Surrogate-model predictions

The first-neighbour pair formed by S occupying one O site and the H_i defect in α-Al2O3 was studied in ML-estimated HSE06 (remark: shallow levels aren't counted), where its +5/+3 charge-state transition energy above the VBM equals 0.17 eV.
A complex of an extra, interstitial F atom and a Li interstitial in c-Si was studied in ML-estimated HSE06 (remark: shallow levels aren't counted), where its +2/0 thermodynamic level (from VBM) equals 0.29 eV.
Within surrogate HSE06, the Be_Si-S_C complex in zinc-blende SiC (remark: shallow levels aren't counted) is found to have a transition level for +1/0 relative to the VBM of 0.15 eV.
Within estimated HSE06, a vacancy of Hf next to interstitial Co in polar orthorhombic HfO2 (remark: shallow levels aren't counted) is found to have a -1/-2 level relative to the VBM of 2.83 eV.
A S atom occupying a P site next to a Cu atom at an interstitial site in zinc-blende GaP in F-43m was studied in surrogate HSE06 (remark: shallow levels aren't counted), where its transition level above valence band (+2/0) equals 1.39 eV.
Within estimated HSE06, a vacant Al site paired with interstitial K in zinc-blende AlAs (remark: shallow levels aren't counted) is found to have a +1/0 thermodynamic level (from VBM) of 0.27 eV.
Ag on the Si sublattice and Sn occupying one Si site side by side in α-quartz SiO2 was studied in surrogate HSE06 (remark: shallow levels aren't counted), where its transition level above valence band (-1/-2) equals 3.42 eV.
A complex of a manganese atom occupying a gallium site and a Sb_Ga substitution in wurtzite GaN was studied in ML-HSE06 (remark: shallow levels aren't counted), where its +2/+1 ionization level above the VBM equals 0.82 eV.
Titanium on the gallium site next to an extra, interstitial nickel atom in β-Ga2O3 in C2/m was studied in ML-predicted HSE06 (remark: shallow levels aren't counted), where its position of the +3/+2 level above the VBM equals 2.09 eV.
Within ML-predicted HSE06, Ba on the Zr site next to F in place of one O atom in monoclinic ZrO2 in P21/c (remark: shallow levels aren't counted) is found to have a transition level above valence band (+1/-1) of 1.44 eV.
Na on In's site next to W on In's site in crystalline InGaZnO4, with Ga and Zn ordered in rows was studied in estimated HSE06 (remark: shallow levels aren't counted), where its thermodynamic charge transition level (+1/0) from the valence band equals 2.73 eV.
Within ML-estimated HSE06, In substituting for B paired with a single Li interstitial at nearest-neighbour distance in h-BN (remark: shallow levels aren't counted) is found to have a transition level above valence band (+1/-1) of 3.74 eV.
Substitutional F on the O site and one Cl atom in an interstitial position side by side in rhombohedral LaAlO3 in R-3c was studied in ML-predicted HSE06 (remark: shallow levels aren't counted), where its transition level above valence band (+3/+2) equals 0.2 eV.
The Ge_Si substitutional defect paired with Al occupying one Si site at nearest-neighbour distance in zircon, ZrSiO4 was studied in estimated HSE06 (remark: shallow levels aren't counted), where its 0/-1 charge-state transition energy above the VBM equals 0.67 eV.
Substitutional As on the N site as a nearest neighbour of the N monovacancy in 2H-AlN was studied in ML-estimated HSE06 (remark: shallow levels aren't counted), where its (+1/0) level measured from the valence band maximum equals 3.91 eV.
Within ML-HSE06, the nearest-neighbour pair of substitutional Co on the Ge site and substitutional Sn on the Si site in zinc-blende SiGe in F-43m (an ordered alloy) (remark: shallow levels aren't counted) is found to have a E(0/-1) − E_VBM of 0.73 eV.
N on O's site next to interstitial Be in rock-salt MgO was studied in estimated HSE06 (remark: shallow levels aren't counted), where its (+2/+1) level measured from the valence band maximum equals 0.58 eV.
The Ag_Ge-Sn_Ge pair in diamond-cubic Ge was studied in ML-estimated HSE06 (remark: shallow levels aren't counted), where its E(0/-1) − E_VBM equals 0.2 eV.
Na replacing a Ga atom beside substitutional N on the As sublattice in zinc-blende GaAs was studied in estimated HSE06 (remark: shallow levels aren't counted), where its location of ε(0/-1) above the valence band edge equals 0.1 eV.
The Ga-on-Zr substitution adjacent to Ta occupying one Hf site in HfZrO4 in Pc (an ordered alloy) was studied in ML-HSE06 (remark: shallow levels aren't counted), where its thermodynamic charge transition level (0/-1) from the valence band equals 4.88 eV.
The nearest-neighbour configuration of In substituting for Zn and the Zn_i defect in wurtzite ZnO was studied in ML-estimated HSE06 (remark: shallow levels aren't counted), where its +3/+1 ionization level above the VBM equals 2.22 eV.
Within ML-HSE06, a nearest-neighbor pair of a carbon interstitial and zinc on the calcium site in fluorite CaF2 (remark: shallow levels aren't counted) is found to have an energy of the -2/-3 transition above the valence band top of 8.88 eV.
Within ML-estimated HSE06, the Be-on-Si substitution as a nearest neighbour of the N vacancy in β-Si3N4 (remark: shallow levels aren't counted) is found to have a ε(+2/+1) − E_V of 0.01 eV.
Within surrogate HSE06, Al on Si's site next to Zn on Si's site in hafnon, HfSiO4 (remark: shallow levels aren't counted) is found to have a transition level above valence band (-1/-2) of 1.71 eV.
A nearest-neighbor pair of Zn at a C site and Mg on the C site in cubic diamond (C) was studied in ML-predicted HSE06 (remark: shallow levels aren't counted), where its transition level above valence band (-1/-2) equals 4.11 eV.